Estimates for ideal, clean interfaces

Task: estimate the ML-predicted r2SCAN+rVV10 result for Fm-3m PtIn2(111) on Fm-3m LuS(100).
Answer: interfacial work of separation 1.31 J/m^2

Task: estimate the ML-predicted r2SCAN+rVV10 result for R-3c LaCuO3(11-20) deposited on Pnma ZrPtGe(101).
Answer: interfacial work of separation 3.86 J/m^2

Q: What does ML-predicted r2SCAN+rVV10 give for Fm-3m Na2Se(111) deposited on P42/mnm ZnF2(101)?
A: The interfacial work of separation is 0.5 J/m^2.

Q: What does ML-predicted r2SCAN+rVV10 give for Pm-3m LaPb3(100) deposited on P4/mmm MnPt(110)?
A: The interfacial work of separation is 2.27 J/m^2.

Q: What does ML-predicted r2SCAN+rVV10 give for P63/mmc Zr(10-11) on P4/mmm PdHg(101)?
A: The interfacial work of separation is 3.15 J/m^2.

Task: estimate the ML-predicted r2SCAN+rVV10 result for P63/mmc Al5C3N(0001) deposited on R-3m SnSb2Te4(0001).
Answer: interfacial work of separation 0.38 J/m^2

Q: What does ML-predicted r2SCAN+rVV10 give for P-3m1 TiTe2(0001) deposited on Pm-3m MgPd(111)?
A: The interfacial work of separation is 1.31 J/m^2.

Q: What does ML-predicted r2SCAN+rVV10 give for Fd-3m Bi2Ir2O7(111) on I4/mmm Hf3Te2(001)?
A: The interfacial work of separation is 0.55 J/m^2.

Task: estimate the ML-predicted r2SCAN+rVV10 result for Fm-3m ScSe(100) deposited on I41/amd MoB(001).
Answer: interfacial work of separation 2.1 J/m^2

Task: estimate the ML-predicted r2SCAN+rVV10 result for Fm-3m DyH2(110) deposited on Pnma Ni2Ge(100).
Answer: interfacial work of separation 2.21 J/m^2

Q: What does ML-predicted r2SCAN+rVV10 give for Pm-3m HfRu(110) on Fm-3m SrTe(100) (remark: this method failed a lab check: work of separation)?
A: The interfacial work of separation is 1.27 J/m^2.

Task: estimate the ML-predicted r2SCAN+rVV10 result for Fm-3m Al(111) deposited on P63/mmc Co(10-11).
Answer: interfacial work of separation 4.13 J/m^2

Q: What does ML-predicted r2SCAN+rVV10 give for P-3m1 NiTe2(0001) deposited on P-3m1 MgBr2(0001) (remark: this method failed a lab check: work of separation)?
A: The interfacial work of separation is 0.25 J/m^2.

Q: What does ML-predicted r2SCAN+rVV10 give for P-3m1 Ba3MgNb2O9(10-12) deposited on Pm-3m UO3(100)?
A: The interfacial work of separation is 1.68 J/m^2.

Q: What does ML-predicted r2SCAN+rVV10 give for Pnma Fe3C(010) deposited on P-3m1 Sb2Te(0001)?
A: The interfacial work of separation is 2.18 J/m^2.

Q: What does ML-predicted r2SCAN+rVV10 give for I4/m Hf5Te4(110) deposited on C2/m NbSb2(10-1)?
A: The interfacial work of separation is 0.98 J/m^2.